## Al3 In5 Mg4 in P-43m
ML-DFT (r2SCAN) results
formation energy: 0.01 eV atom⁻¹